Estimated by a model fitted to DFT

The Br-on-O substitution paired with substitutional I on the O site at nearest-neighbour distance in α-Al2O3 was studied in estimated HSE06, where its energy gain upon Br_O(+1) + I_O(+1) → Br_O–I_O(+2) equals 0.13 eV. Within estimated HSE06, substitutional In on the Ga site adjacent to substitutional Mo on the Ga site in beta-Ga2O3 in C2/m (remark: shallow levels aren't counted) is found to have a +1/0 level below the conduction band minimum of 1.04 eV. Within ML-predicted HSE06, the F_i-Na_i complex in monoclinic ZrO2 is found to have a binding energy of the complex formed via F_i(-1) + Na_i(+1) → F_i–Na_i(0) of 0.64 eV. The Sr_Si-Li_i complex in 4H-SiC was studied in ML-estimated HSE06, where its equilibrium binding energy at the valence band's top equals 0.34 eV. O on the N sublattice in the first coordination shell of one Cl atom in place of a host N atom in α-GaN was studied in ML-HSE06, where its fixed-charge binding energy (q = +1) equals 0.27 eV. An extra O atom between lattice sites as a nearest neighbour of Hf at an interstitial site in HfO2 in Pca21 was studied in ML-HSE06, where its binding energy for E_F pinned at the host's own trapped hole's level equals -0.95 eV. Within ML-estimated HSE06, a nearest-neighbor pair of Y substituting for Hf and Ti on the Zr site in Hf0.5Zr0.5O2 in hafnia's polar orthorhombic form, with Hf and Zr in alternate (001) planes (remark: shallow levels aren't counted) is found to have a ε(-2/-3) − E_V of 5.33 eV. Within estimated HSE06, carbon in place of one oxygen atom paired with a vacancy on the oxygen site in B4 ZnO is found to have a binding energy of the complex formed via C_O(0) + v_O(+1) → C_O–v_O(+1) of 1.01 eV. Within surrogate HSE06, Al on La's site next to Mn on La's site in hexagonal La2O3 in P-3m1 is found to have a binding energy of the complex formed via Al_La(-1) + Mn_La(-2) → Al_La–Mn_La(-3) of 0.17 eV. Within ML-HSE06, silver at a silicon site paired with an extra, interstitial nitrogen atom in α-quartz SiO2 (remark: shallow levels aren't counted) is found to have a thermodynamic charge transition level (+1/0) from the valence band of 1.57 eV. Within ML-r2SCAN, interstitially diffusing Pt in the +2 charge state in AlN in P63mc (wurtzite) is found to have a migration barrier of 1.6 eV. Interstitial manganese paired with an extra, interstitial silicon atom in silicon was studied in ML-estimated HSE06, where its binding energy for Mn_i(+1) + Si_i(0) → Mn_i–Si_i(+1) equals 2.3 eV. Interstitial Co as a nearest neighbour of Sr occupying one Si site in Si2N2O in Cmc21 was studied in ML-HSE06 (remark: shallow levels aren't counted), where its ε(+1/0) above the valence band maximum equals 1.58 eV. The first-neighbour pair formed by Ga substituting for Mo and O at a site normally held by S in molybdenite (MoS2) in P63/mmc was studied in ML-estimated HSE06, where its binding energy for Ga_Mo(0) + O_S(0) → Ga_Mo–O_S(0) equals 0.31 eV. The nearest-neighbour pair of the C interstitial and an interstitial Ni atom in anatase TiO2 in I41/amd was studied in ML-predicted HSE06 (remark: shallow levels aren't counted), where its (+2/+1) level measured from the valence band maximum equals 3.25 eV. Within ML-r2SCAN, vacancy-mediated As_O (V_O partner) in charge state -1 in In2O3 (bixbyite) is found to have an energy barrier for diffusion (excluding formation) of 2.96 eV.